# Neural-network predictions for known or invented materials

With ML-hybrid DFT (HSE06), we obtain for a gallium dopant on a nickel site (GaNi) in Bi2Ni2S5 in P-3 (remark: further charges may be stable) an acceptor ionization energy (0/-1) of 1.12 eV.

Calculations on a tin dopant on an antimony site (SnSb) in Sb2Te3 (antimony telluride) in R-3m with ML-hybrid DFT (HSE06) (remark: further charges may be stable) yield an acceptor ionization energy (0/-1) of 0.00 eV.